Pbca HfO2 (010) deposited on Pm-3m SrMnO3 (100); ML-r²SCAN+rVV10 with HSE06 band edges; VBO (HfO2 − SrMnO3): -0.7 eV
Pnma SrHfO3 (010) deposited on Fm-3m MgSe (100); ML-r²SCAN+rVV10 with HSE06 band edges; VBO (SrHfO3 − MgSe): -2.8 eV